Estimates, from a fitted model

ML-estimated bulk modulus [GPa]
nickel(I) fluoride [#186]: 100
F2: 4.01
Ca6VSiN7: 105
PrAgMgAs2 [#164]: 61
B2Ir: 311
La2Ge3Br2O10: 87
CeIr3C: 222
SbYO3: 56
Eu2MgSb2: 40.4
GaRbO2: 74
KRu2S2 [#139]: 57
CuSbP2: 75
Cs2Zn3S4: 31.2
EuPt4Sb12 [#204]: 89
DyNi3B: 153
GdCe2O4: 113
Zn8Ge5: 69
InF: 23.7
B5Pt4: 246
KCaNi2F7: 69
AlTe: 27.9
ordered Cs0.5Li0.5Cl: 19.3
Hf0.2Ti0.8C0.96: 239
CuNiRh [#225]: 186
Rb3Cu1.4Ni0.6F7: 39.3
CoH2SeO5: 47.5
Cu3PtN: 182
Al4In2O9: 200
MnFeSbO6: 208
TiPb2S4: 33.8
NiH2SeO5 [#15]: 54
Y0.95CrSb3Mo0.05: 81